A fitted model's guesses for materials that may not exist (not simulated directly):

When monoclinic NiCu5F12 [C2/m, No. 12] is calculated with ML-r²SCAN+U+rVV10, the estimated electronic band gap is 2.20 eV.
When tetragonal Fe2ThHf2Ge2B24 [I4/mmm, No. 139] is calculated with ML-GGA-PBEsol, the estimated electronic band gap is 0.00 eV.
When tetragonal Ag4MgHf4CaO12 [I41/amd, No. 141] is calculated with ML-r²SCAN, the estimated electronic band gap is 2.09 eV.
When tetragonal NaAlW2O8 (sodium aluminum tungstate) [I-4, No. 82] is calculated with ML-r²SCAN, the estimated electronic band gap is 4.69 eV.